Surrogate-model predictions

crystal, theory, remark, work of separation W_sep [J/m^2]
AgMg(110) on SrMoO4(112) (scheelite structure), ML-r²SCAN+rVV10, this method failed a lab check: a work of adhesion's change between two substrates, 0.74
TiAl (110) grown on rhombohedral CuAlO₂ (01-12), ML-r²SCAN+rVV10, this method failed a lab check: work of separation, 1.64
ThRh₃ (111) grown on ZnWO₄ (110), ML-r²SCAN+rVV10, this method failed a lab check: work of separation, 1.93
PtSe₂ (0001) grown on BaAg₂ (112), ML-r²SCAN+rVV10, -, 1.06
P4/mmm FePt(001) on Fm-3m GeTe(100), ML-r²SCAN+rVV10, this method failed a lab check: work of separation, 2.64
Sr₂NI (10-14) grown on NaBr (110), ML-r²SCAN+rVV10, -, 0.47
YCo₅ (11-21) grown on RuO₂ (110), ML-r²SCAN+rVV10, -, 3.35
bcc W (100) grown on ZrSi (010), ML-r²SCAN+rVV10, -, 4.69
Pm-3m SrTl(110) on Cmcm LaRh(010), ML-r²SCAN+rVV10, -, 1.16
GdScO₃ (001) grown on Sr₂Nb₂O₇ (010), ML-r²SCAN+rVV10, -, 1.53
V₂B₃ (010) grown on TaN (10-11) [P-6m2], ML-r²SCAN+rVV10, -, 4.5
Pnnm Zr2Se(110) on Ibam Ba2ZnAs2(010), ML-r²SCAN+rVV10, this method failed a lab check: work of separation, 1.22
Mo₂N (100) grown on Ti (10-11), ML-r²SCAN+rVV10, -, 4.59
TaN (11-20) [P-6m2] grown on Cu₂CdSiSe₄ (010), ML-r²SCAN+rVV10, this method failed a lab check: work of separation, 1.62
Fm-3m PtIn2(110) on P63/mmc Ru2B3(10-11), ML-r²SCAN+rVV10, -, 2.82
Fm-3m Rb2O(110) on I4/mmm Ba2HfS4(001), ML-r²SCAN+rVV10, -, 0.59
R-3m NaInSe2(01-12) on Ibam Ba2ZnBi2(011), ML-r²SCAN+rVV10, -, 0.83
Er (10-10) grown on Ru₂B₃ (10-11), ML-r²SCAN+rVV10, -, 4.25
K₂PtS₂ (011) grown on CuRhO₂ (11-20), ML-r²SCAN+rVV10, -, 1.07
Hf₂Si (001) grown on CdF₂ (111), ML-r²SCAN+rVV10, this method failed a lab check: work of separation, 2.7
P63/mmc PtSb(10-10) on I4/mmm Ba2ZnN2(001), ML-r²SCAN+rVV10, this method failed a lab check: work of separation, 1.16
Mo₂C (010) grown on Pt₂B (0001), ML-r²SCAN+rVV10, -, 4.07
FeNi (100) grown on K₂HgO₂ (110), ML-r²SCAN+rVV10, this method failed a lab check: work of separation, 2.36
ZnF₂ (101) grown on Sr₄P₂O (101), ML-r²SCAN+rVV10, -, 1.63